Estimates for ideal, clean interfaces

film of antifluorite K₂Te(111) on orthorhombic PtF₄(100) by ML-estimated r2SCAN+rVV10 → work of separation 1.93 J/m²
film of orthorhombic RuB₂(110) on AlB2-type YSi₂(101̄0) by ML-estimated r2SCAN+rVV10 → work of separation 2.4 J/m²